Task: estimate the ML-r²SCAN result for monoclinic Fe6Zn9I8Br4 [Cm, monoclinic].
Answer: plasma energy ħω_p 1.00 eV

Task: estimate the ML-r²SCAN+rVV10 result for monoclinic PbTl7Rb2I7Br18 [P21, monoclinic].
Answer: compression modulus 12.3 GPa

Task: estimate the ML-r²SCAN+rVV10 result for monoclinic ordered ZnSnAs1.5P0.5 [C2, monoclinic].
Answer: m_e* 0.061 m_e

Q: What does ML-r²SCAN on a learned potential's paths give for Ga diffusion via vacancies in orthorhombic GaScBa2O5 [Imma, orthorhombic] (ion charge: 2, path: the easiest)?
A: The activation energy for migration is 2.04 eV.

Q: What does ML-r²SCAN, quasi-harmonic to first order give for cubic InCo7 [Fm-3m, cubic]?
A: The r2SCAN-calculated average linear thermal expansivity at T = 300 K is 13.5 10⁻⁶/K.

Task: estimate the ML-r²SCAN with HSE06's shift result for non-crystalline boron-selenium-sulfur (22 at.% B, 59 at.% Se and 19 at.% S) (remark: a learned potential made the glass; this method failed a lab check).
Answer: estimated E_g (Tauc) 1.87 eV

Q: What does ML-r²SCAN+U give for rhombohedral FeSO3 [R-3, rhombohedral] (remark: without LO-TO splitting)?
A: The highest-frequency Γ mode without LO–TO splitting is 993 1/cm.

Q: What does ML-r²SCAN give for the (001) surface of La2Ni4AuP3 [P-4m2]?
A: The surface energy per unit area is 1.36 J m⁻².

Task: estimate the ML-r²SCANh result for hexagonal Y7In8CuO24 [P-6m2, hexagonal].
Answer: estimated bandgap 1.73 eV

Q: What does ML-r²SCAN+U give for monoclinic AuLa2KO5 [P21, monoclinic] (at a temperature of 300 K)?
A: The k_L (no isotope scattering) is 2.58 W/m·K.

Q: What does ML-PBE0 give for monoclinic W4Mo2Er4TlRbO24 [P2, monoclinic]?
A: The optical dielectric constant is 3.97.

Task: estimate the ML-r²SCAN+rVV10 result for GaAl4As5 [P3m1] (remark: without LO-TO splitting).
Answer: highest-frequency Γ mode without LO–TO splitting 397 1/cm

Q: What does ML-r²SCAN+rVV10 give for the Ge–Sn exchange defect in trigonal GeSnTe3 [P-31m, trigonal] (charge: 0)?
A: The energy cost of swapping two nearby atoms is 0.61 eV.

Task: estimate the ML-r²SCAN+rVV10 result for Fddd TiSi2(111) on I-4 Cu2ZnSnS4(100) (remark: this method failed a lab check).
Answer: interfacial work of separation 1.39 J m⁻²

Q: What does ML-r²SCAN give for Zn5Cd8Ga5Cu2 [Cm]?
A: The shear modulus G is 20.8 GPa.

Q: What does ML-r²SCAN give for cubic ZnSn2Ta [Fm-3m, cubic]?
A: The plasma energy ħω_p is 6.08 eV.

Q: What does ML-r²SCAN with HSE06 band edges give for a Mg2Y/ZnO(000-1) Schottky contact (remark: this method failed a lab check)?
A: The electron injection barrier is -0.14 eV.

Task: estimate the ML-r²SCAN+rVV10 result for non-crystalline Si27.3Zn9.1O63.6 (remark: a learned potential made the glass).
Answer: Young modulus 61 GPa

Q: What does ML-r²SCAN with HSE06 band edges give for a Nd_{Gd} center in triclinic Gd2SrSi3O10 [P-1, triclinic] (at the defect's most favorable μ limit) (remark: further charges may be stable)?
A: The midgap formation energy is 0.13 eV.

Task: estimate the ML-r²SCAN result for Li2In6Fe3CoSi12 [I4/m].
Answer: compression modulus 96 GPa

Task: estimate the ML-r²SCAN+rVV10 with HSE06 band edges result for Ir(111) on a Si2N2O(110) substrate.
Answer: electron injection barrier 4.56 eV

Task: estimate the ML-r²SCAN+rVV10 result for non-crystalline germanium-antimony-selenium (32 at.% Ge, 23 at.% Sb and 45 at.% Se) (remark: a learned potential made the glass).
Answer: density 5.08 g/cm³

Task: estimate the ML model of a dielectric-dependent hybrid with spin–orbit coupling result for LaScO3/Ba0.5Sr0.5Hf0.5Ge0.5O3 on Ba0.5Ca0.5Sn0.75Ti0.25O3(001) (remark: this method failed a lab check).
Answer: CBM of Ba0.5Sr0.5Hf0.5Ge0.5O3 relative to LaScO3 0.12 eV

Task: estimate the ML-r²SCAN+rVV10 with HSE06 band edges result for the Pd(100)/1L-PbI2 contact (remark: this method failed a lab check).
Answer: electron injection barrier 1.00 eV

Q: What does ML-r²SCAN with hybrid band edges give for Nd0.6Si0.4O1.7/1L-WSe2 (remark: a learned potential made the glass; this method failed a lab check; 4f levels left out)?
A: The CBM of Nd0.6Si0.4O1.7 relative to WSe2 is 2.58 eV.

Task: estimate the ML-DD-RSH-CAM result for a Cr_{Cu} center in orthorhombic Pt2PdCuO6 [Cmmm, orthorhombic] (remark: further charges may be stable).
Answer: (+1/0) defect level above the top of the valence band 1.30 eV

Task: estimate the ML-r²SCAN result for tetragonal SnZnAu2Ba [I-4m2, tetragonal].
Answer: shear modulus G 17.5 GPa

Task: estimate the ML-r²SCAN+rVV10 result for orthorhombic Cr3Sc2LaO9 [Pmmm, orthorhombic].
Answer: shear modulus G 111 GPa

Q: What does ML-r²SCAN+rVV10 give for Pt(111) on a VB(111) substrate (remark: this method failed a lab check)?
A: The interfacial work of separation is 4.81 J m⁻².

Task: estimate the ML-r²SCAN result for a (01-15)-oriented rhombohedral Pt3Zr5In2 surface [R-3m, rhombohedral].
Answer: electron work function 3.80 eV

Q: What does ML-r²SCAN with HSE06 band edges give for S on P's site in Cu4SnP10 [R3m] (in the growth that favours it most) (remark: further charges may be stable)?
A: The midgap formation energy is 0.62 eV.

Q: What does ML-r²SCAN+rVV10 give for the Ti(0001)/1L-ZrNCl contact?
A: The unrelaxed work of separation W_sep is 1.57 J m⁻².